Estimates for ideal, clean interfaces

{"formula": "Pnma ZrGe(001) on I4/mmm In(110)", "xc": "ML-r2SCAN+rVV10", "work of separation [J/m²]": 1.47}
{"formula": "tetragonal Ti5Si4(100) deposited on hexagonal PtSn(10-11)", "xc": "ML-r2SCAN+rVV10", "work of separation [J/m²]": 3.3}